Estimates, from a fitted model

compound | ML-estimated band gap [eV]
CuPdSe3Y: 0.9
Li3N11: 5.1
Rb2Yb6Zn3Ag4S15: 1.7
ScRhO3: 2.0
CsPr2Na3Te5 (Cmcm): 1.7
Cd0.675Sr0.075In2.1Ag0.2Te4: 0.9
PRbS4Sr: 3.9
Cd0.97Mg0.03GeP2: 1.8